A fitted model's guesses for materials that may not exist:

We ran ML-r²SCAN+rVV10 on BL WFeCl5 (remark: this method failed a lab check) and found that its work of separation is 0.21 J/m². We ran ML-r²SCAN+rVV10 on BL TiOBr (remark: this method failed a lab check) and found that its work of separation is 0.23 J/m². When BL TiZrSe4 is calculated with ML-r²SCAN+rVV10 (remark: this method failed a lab check), the work of separation is 0.31 J/m². We ran ML-r²SCAN+rVV10 on BL CrPSe4 (remark: this method failed a lab check) and found that its work of separation is 0.27 J/m². We ran ML-r²SCAN+rVV10 on BL NbCl3 (remark: this method failed a lab check) and found that its work of separation is 0.21 J/m². We ran ML-r²SCAN+rVV10 on bilayer LuPS4 (remark: this method failed a lab check) and found that its work of separation is 0.23 J/m². We ran ML-r²SCAN+rVV10 on bilayer CuI2Cl (remark: this method failed a lab check) and found that its work of separation is 0.26 J/m². When BL Pd2WS4 is calculated with ML-r²SCAN+rVV10 (remark: this method failed a lab check), the work of separation is 0.35 J/m². When BL Ni2SbTe2 is calculated with ML-r²SCAN+rVV10 (remark: this method failed a lab check), the work of separation is 0.42 J/m². When BL CrAgP2Se6 is calculated with ML-r²SCAN+rVV10 (remark: this method failed a lab check), the work of separation is 0.26 J/m². When BL P2Te2Se is calculated with ML-r²SCAN+rVV10 (remark: this method failed a lab check), the work of separation is 0.33 J/m². When BL PdSeS is calculated with ML-r²SCAN+rVV10 (remark: this method failed a lab check), the work of separation is 0.41 J/m². When BL CdInGaSe4 is calculated with ML-r²SCAN+rVV10 (remark: this method failed a lab check), the work of separation is 0.27 J/m². We ran ML-r²SCAN+rVV10 on bilayer PdCl2 (remark: this method failed a lab check) and found that its work of separation is 0.26 J/m². When BL PbS2 is calculated with ML-r²SCAN+rVV10 (remark: this method failed a lab check), the work of separation is 0.32 J/m². When bilayer Nb2PdS6 is calculated with ML-r²SCAN+rVV10 (remark: this method failed a lab check), the work of separation is 0.35 J/m².